Surrogate-model predictions

Task: estimate the ML-estimated HSE06 result for a complex of a Cd atom occupying an Y lattice site and a Si atom occupying an Y lattice site in cubic Y2O3 (space group Ia-3) (remark: shallow levels aren't counted).
Answer: (3+/2+) charge transition level above the VBM 0.16 eV

Task: estimate the ML-predicted HSE06 result for a complex of Li at an interstitial site and N at an interstitial site in 4H-SiC (space group P63mc) (remark: shallow levels aren't counted).
Answer: (+/0) charge transition level above the VBM 1.08 eV

Q: What does ML-estimated HSE06 give for a complex of a B atom occupying a Be lattice site and a Ti atom occupying a Be lattice site in wurtzite BeO (space group P63mc) (remark: shallow levels aren't counted)?
A: The (2+/+) charge transition level above the VBM is 4.58 eV.

Task: estimate the estimated HSE06 result for Sc on Hf's site next to Ta on Hf's site in HfSiO4 (space group I41/amd) (remark: shallow levels aren't counted).
Answer: (-/2-) charge transition level above the VBM 6.1 eV